Machine-learning estimates (not calculations)

Q: What does ML-r2SCAN give for Ta11In2W5C15N (P3m1)?
A: The formation energy per atom is -0.45 eV atom⁻¹.

Task: estimate the ML-r²SCAN+rVV10 with HSE06 band edges result for Pd(100)/1L-SnSe2 (remark: this method failed a lab check).
Answer: n-SBH 0.15 eV

Q: What does ML-r2SCAN give for Pt8In2P (P4/mmm)?
A: The bulk elastic modulus is 220 GPa.

Q: What does ML-r2SCAN give for tetragonal Ga5Cr (I4/mcm, #140)?
A: The formation energy per atom is 0.05 eV atom⁻¹.

Task: estimate the ML-HSE06 result for trigonal SrSi4O9 (P321, #150).
Answer: high-frequency relative permittivity 2.75

Task: estimate the ML model of a dielectric-dependent hybrid with spin–orbit coupling result for the LaAl0.25Lu0.75O3/Ca0.5Pb0.5SnO3 heterojunction on a (001) NaTaO3 substrate (remark: this method failed a lab check).
Answer: band offset VBM(LaAl0.25Lu0.75O3) − VBM(Ca0.5Pb0.5SnO3) -0.22 eV

Task: estimate the ML-r²SCAN+rVV10 result for amorphous Si70Zr30 oxide (remark: a learned potential made the glass).
Answer: per-atom formation energy -3.14 eV atom⁻¹

Task: estimate the ML-r2SCAN result for monoclinic SrCaB2O5 (P2_1/c, #14) (remark: without LO-TO splitting).
Answer: maximum zone-center phonon frequency (no LO-TO splitting) 1440 1/cm

Q: What does ML-r²SCAN with HSE06 band edges give for a vanadium dopant on a magnesium site in tetragonal CuMg2AlSe4 (I-42m, #121) (remark: further charges may be stable)?
A: The donor level (0/+) above E_v is 1.29 eV.

Q: What does ML-r²SCAN+rVV10 give for a trigonal HfCdB(11-20) slab (P-3m1, #164)?
A: The workfunction is 4.01 eV.

Task: estimate the ML-HSE06 result for the Pm_Zn defect in rhombohedral ZnTiO3 (R-3, #148) (remark: further charges may be stable; 4f levels left out).
Answer: donor level (0/+) above E_v 4.09 eV

Task: estimate the ML-r²SCAN+rVV10 result for the MoMnTeO6 bilayer (remark: this method failed a lab check).
Answer: work of adhesion 0.541 J m⁻²

Q: What does ML-r2SCAN give for a dilute Si impurity in hexagonal Nb (P6_3/mmc, #194)?
A: The heat of solution ΔH_sol from the pure element is -1.21 eV.

Task: estimate the ML-r²SCAN+rVV10 result for a hexagonal MnB2(11-22) slab (P6/mmm, #191).
Answer: workfunction 4.82 eV

Task: estimate the ML-r²SCAN+U and HSE06 result for orthorhombic YMoO3 (Pnma, #62).
Answer: static dielectric constant 19.4

Q: What does ML-r²SCAN+rVV10 give for cubic Ca(111)/hexagonal WSe2(0001) (remark: this method failed a lab check)?
A: The interfacial work of separation is 0.89 J m⁻².